{"compound": "amorphous Si13Se34Te53", "method": "ML-r²SCAN+rVV10", "remark": "a learned potential made the glass", "modulus of elasticity [GPa]": 16}
{"compound": "CaSi6N8", "space_group": "Imm2", "method": "ML-r2SCAN", "direction-averaged phonon thermal conductivity of the isotopically pure crystal at room temperature from the Boltzmann transport equation with r2SCAN [W m-1 K-1]": 14}
{"compound": "P2Te3", "space_group": "R-3m", "system": "P migration by the vacancy mechanism, charge: 3, path: the easiest", "method": "ML-HSE06 on a learned potential's paths", "activation energy for migration [eV]": 1.1}
{"compound": "amorphous Si0.76Ta0.24O1.817N0.202", "method": "ML-r2SCAN", "remark": "a learned potential made the glass", "estimated electronic gap counting tail states [eV]": 3.0}